Estimated by a model fitted to DFT

Within ML-estimated HSE06, diffusion of the Cd(Si)-V(Si) complex in 3C-carborundum (F4̄3m, cubic) (q = -4) is found to have a migration barrier of 4.26 eV.